1. InP/Al0.125Ga0.875As0.5625Sb0.4375 on In0.375Ga0.625As(001): ML-HSE06 + spin-orbit coupling (remark: this method failed a lab check) barrier height for holes going from InP to Al0.125Ga0.875As0.5625Sb0.4375 -0.74 eV
2. junction between In0.1875Ga0.8125As0.3125Sb0.6875 and In0.25Ga0.75As0.25P0.25Sb0.5 on InP(110): ML-HSE06 + spin-orbit coupling (remark: this method failed a lab check) barrier height for holes going from In0.1875Ga0.8125As0.3125Sb0.6875 to In0.25Ga0.75As0.25P0.25Sb0.5 0.31 eV
3. In0.125Al0.875As0.3125P0.6875/AlAs on GaAs(001): ML-HSE06 + spin-orbit coupling (remark: this method failed a lab check) barrier height for holes going from In0.125Al0.875As0.3125P0.6875 to AlAs -0.18 eV
4. junction between In0.25Ga0.75As0.6875Sb0.3125 and In0.5625Ga0.4375As0.375P0.625 on GaSb(001): ML-HSE06 + spin-orbit coupling (remark: this method failed a lab check) barrier height for holes going from In0.25Ga0.75As0.6875Sb0.3125 to In0.5625Ga0.4375As0.375P0.625 0.34 eV